Output of a DFT surrogate for known or invented materials (not first-principles results).

Zn8Co8Se16F15 [Pm]; ML-hybrid DFT (HSE06); estimated bandgap energy 0.1 eV
ordered Sb2Se0.75S2.25 [P-1]; ML-G0W0 with spin-orbit coupling; estimated bandgap energy 1.6 eV
Y2Pt2GeSi [P-3m1]; ML-hybrid DFT (HSE06); estimated bandgap energy 0.0 eV
Be2Nb2O7 [P-1]; ML-DD-r²SCANH; estimated bandgap energy 5.4 eV
LiMn4InSe8 [F-43m]; ML-hybrid DFT (HSE06); estimated bandgap energy 0.0 eV
Cs2TlRuF6 [I-43m]; ML-hybrid DFT (HSE06); estimated bandgap energy 2.9 eV
Mg3F4O [P-3m1]; ML-hybrid DFT (HSE06); estimated bandgap energy 6.6 eV
CsK2Nb3O9 [P4mm]; ML-hybrid DFT (HSE06); estimated bandgap energy 2.9 eV
K2TlBr3 [Immm]; ML-hybrid DFT (HSE06); estimated bandgap energy 4.3 eV
Rb2NaYCl6 [R-3m]; ML-hybrid DFT (HSE06); estimated bandgap energy 6.4 eV
ZnGa3GeP5 [P21]; ML-GW (G0W0 from r²SCAN); estimated bandgap energy 2.2 eV
Zn3Al2Se6 [R3]; ML-evGW0; estimated bandgap energy 3.6 eV